# A fitted model's guesses (not calculations)

1. Sn₃Ga₃ZnZr (I4₁/amd): ML-r²SCAN 450 nm reflectance 72 %